Output of a DFT surrogate (not calculations)

Compound, Symmetry, Case, Method, Remark, Result
P-4m2 Si3Ge(112) [diamond structure (110)] on Pnma YFeO3(100), -, -, ML-r2SCAN+rVV10, this method failed a lab check, ideal work of separation 2.10 J/m²
amorphous La72Si23Ti5 oxynitride with 23% N, -, -, ML-r2SCAN, a learned potential made the glass, predicted band gap (tail states included) 2.93 eV
triclinic Ba9In10Ga5Pt3, P1, -, ML-r2SCAN, -, K0 38.2 GPa
rhombohedral barium calcium tungsten oxide (Ba2CaWO6), R-3m, -, ML-r2SCAN+U, -, effective mass of a hole (m*h) 3.02 m_e
"junction between β-AlGaO3 and β-Al0.5In0.25Ga1.25O3, (001) orientation, at the in-plane lattice constant of β-AlIn0.25Ga0.75O3", -, -, an ML model of a dielectric-dependent hybrid + spin-orbit coupling, this method failed a lab check, valence-band offset (first layer minus the second layer) -0.18 eV
Zr12Mn5Cu9Pd10Pt4, I4/mmm, -, ML-r2SCAN, -, shear modulus μ 56 GPa
CuPdSbS2, Cmc21, -, ML-r2SCAN, -, predicted band gap 0.00 eV
Zn2GaSiPSe4, I-4, -, ML-HSE06, -, predicted band gap 2.73 eV
orthorhombic CaMnSiS4, Pmn21, "diffusion of interstitial Si, ion charge: 1, path: the easiest", ML-r2SCAN on a learned potential's paths, -, migration barrier 0.66 eV
Al0.875Ga0.125As0.625Sb0.375/ZnSe on InP(001), -, -, ML-HSE06 + spin-orbit coupling, this method failed a lab check, valence-band offset (first layer minus the second layer) 0.82 eV
triclinic BaB2Sc2S7, P1, -, ML-r2SCAN, -, effective mass of a hole (m*h) 1.52 m_e
"junction between MgS and Zn0.0625Mg0.9375S, (001) orientation, at the in-plane lattice constant of Ge", -, -, ML-HSE06 + spin-orbit coupling, this method failed a lab check, conduction-band offset (second layer minus the first layer) -0.06 eV
C(001) (diamond structure)–Ga(010) interface, -, -, ML-r2SCAN+rVV10 with HSE06 band edges, -, n-type barrier height 4.38 eV
Ni, Fm-3m, dilute Ag solute, ML-r2SCAN, -, solution energy E_sol (elemental solute reference) 1.27 eV
monoclinic Zn2SO5, P21, -, ML-r2SCAN, -, K0 64 GPa
"junction between Si0.65625Ge0.3125Sn0.03125 and Si0.5Ge0.375Sn0.125, (001) orientation, at the in-plane lattice constant of Si0.71875Ge0.28125", -, -, ML-HSE06 + spin-orbit coupling, this method failed a lab check, valence-band offset (first layer minus the second layer) -0.38 eV
hexagonal Ta3MoS8, P63/mmc, -, ML-r2SCAN+rVV10, -, predicted band gap 0.00 eV
monoclinic ZnS2O3, Cc, S vacancy defect, ML-DD-RSH-CAM, further charges may be stable, (0/-1) CTL above the VBM 4.78 eV
orthorhombic LuCr4Si2, Pnnm, -, ML-r2SCAN, -, heat of formation -0.31 eV per atom
FeB-type TiB(001)/trigonal GaAsO4(01-12) contact, -, -, ML-r2SCAN+rVV10 with HSE06 band edges, this method failed a lab check, n-type barrier height 0.60 eV
rhombohedral tritin tetranitride (Sn3N4), R-3m, -, ML-GW (G0W0@r2SCAN), -, predicted band gap 1.74 eV
rhombohedral Ba2CaS3, R-3m, -, ML-HSEsol, -, high-frequency dielectric constant 4.44
Cu2BeSnS4, I-42m, -, ML-r2SCAN+rVV10, -, average electron effective mass 0.253 m_e
monoclinic NaAgAl2F8, P21/m, -, ML-r2SCAN, -, predicted band gap 3.61 eV
cubic Y3ScO6, Ia-3, "Sc vacancy defect, under the most favorable growth conditions for the defect", ML-r2SCAN with HSE06 band edges, further charges may be stable, defect formation enthalpy with the Fermi energy at midgap 2.51 eV
monoclinic dibarium germanate (Ba2GeO4), P21/c, "Sb atom occupying a Ge lattice site, under the most favorable growth conditions for the defect", ML-r2SCAN with HSE06 band edges, further charges may be stable, defect formation enthalpy with the Fermi energy at midgap 0.64 eV
orthorhombic La2Pt4Ga3(041) surface, Cmce, -, ML-r2SCAN, -, vacuum work function 3.53 eV
rhombohedral Ca3Sc2GeB2O11, R3m, -, ML-r2SCAN, -, K0 143 GPa
monoclinic Nd5V2O12, P21/c, -, ML-r2SCAN+U and HSE06, -, high-frequency dielectric constant 4.45
trigonal K2Zr(AsO4)2, P-3, -, ML-r2SCAN, -, effective mass of a hole (m*h) 15.3 m_e
amorphous Al61Hf26Zr13 oxide, -, -, ML-r2SCAN, a learned potential made the glass, static dielectric constant ε0 13.3
"tetragonal InGaAs2(100) [zincblende (110)]/cubic LaP(100) heterojunction, coincidence cell 2", -, -, ML-r2SCAN+rVV10 with HSE06 band edges, -, valence-band offset (film minus the substrate) -0.07 eV